compound  space group  theory  remark  result
PbSnS2  P4/mmm, no. 123  ML-r2SCAN+rVV10  -  mean electron mass 0.167 electron masses
Sc2Sb on GaN(10-10)  -  ML-r2SCAN with HSE06 band edges  this method failed a lab check  electron barrier 0.61 eV